Zn6YGe in P4/mmm by ML-r²SCAN => predicted bandgap 0.00 eV
barium hexafluoroantimonate in P-1, F interstitial by ML-HSE06 (remark: further charges may be stable) => charge-state transition level (0/1-) referenced to the VBM 3.04 eV
Ba2LaPt4In3 in P-4m2 by ML-r²SCAN => plasma energy ħω_p 3.24 eV
B2F4 in P21/c, (010) surface by ML-r2SCAN+rVV10 => surface energy per unit area 0.15 J/m^2
C18H18S2O6 in P-1 by ML-r2SCAN+rVV10 => hole effective mass 6.0 m0
Si0.21875Ge0.78125/Si0.15625Ge0.84375 on Si(110) by ML-HSE06+SOC (remark: this method failed a lab check) => E_c(Si0.15625Ge0.84375) - E_c(Si0.21875Ge0.78125) 0.01 eV
glassy germanium-arsenic-selenium (24 at.% Ge, 30 at.% As and 46 at.% Se) by ML-r²SCAN (remark: a learned potential made the glass) => static dielectric constant 11.5
Cs2CI6O18 in R-3, absolute temperature 300 K by ML-r²SCAN => isotope-pure lattice thermal conductivity (LTC) 1.02 W/m·K
arsenic trioxide in Ia-3, As diffusion via vacancies, ion charge: 3, path: the easiest by ML-HSE06 on a learned potential's paths => activation barrier for hopping 0.87 eV
a-Al2O3 with a Bi3Ir overlayer by ML-r²SCAN (remark: a learned potential made the glass) => rigid work of separation 0.16 J/m^2
CdMgTe4(0001) slab in R-3, from the bulk band edges by ML-HSE06 => E_vac − E_VBM 5.36 eV
Ni6Y2B(211) slab in Pm-3m by ML-r²SCAN => E_vac − E_F 3.72 eV
Pd6BiSnNi6Sc2 in P4/mmm by ML-r²SCAN => plasma energy ħω_p 2.86 eV
NiAs on 6H-SiC(0001) by ML-r2SCAN with HSE06 band edges (remark: this method failed a lab check) => barrier height Φ_Bn 0.92 eV
RuAl(110) on LiTaO3(11−20) (lithium niobate structure) by ML-r2SCAN+rVV10 with HSE06 band edges => barrier height Φ_Bn 1.49 eV
Ga9Rh3Sr2 in C2/c by ML-r²SCAN => plasma energy ħω_p 2.96 eV
amorphous As29Sb28Si33S10 by ML-r2SCAN+D3 (remark: a learned potential made the glass) => predicted energy gap excluding band tails 1.27 eV
Ga5In3O12 in Ia-3d, H at an interstitial site by an ML model of the study of a defect (r2SCAN, against HSE06's band edges) (remark: further charges may be stable) => defect formation energy E_f (E_F at midgap, most favorable chemical potentials) -0.35 eV
KBr(100)/CuAlS2(110) junction by ML-r2SCAN+rVV10 with HSE06 band edges => E_v(KBr) - E_v(CuAlS2) -1.83 eV
glassy Hf-La-Ti-Y-O (cation ratio Hf:La:Ti:Y = 38:29:23:10) by ML-r2SCAN+rVV10 (remark: a learned potential made the glass) => density 6.87 g/cm³
two-layer PtSe by ML-r2SCAN+rVV10 (remark: this method failed a lab check) => ideal work of separation 0.582 J/m^2
glassy Ga/In-doped GeO2 (14 cation % Ga and 10 cation % In) by ML-r2SCAN+rVV10 (remark: a learned potential made the glass) => density 4.23 g/cm³
Tb(0001)/GaAs(111)B stack by ML-r2SCAN+rVV10 (remark: this method failed a lab check) => work of separation W_sep 3.10 J/m^2
NiSrO2 in R-3, absolute temperature 300 K by ML-r2SCAN+U => isotope-pure lattice thermal conductivity (LTC) 5.8 W/m·K